{"compound": "La2InTe16Mo6W6", "space_group": "Amm2", "system": "(102) surface", "method": "ML-r2SCAN", "vacuum work function [eV]": 4.38}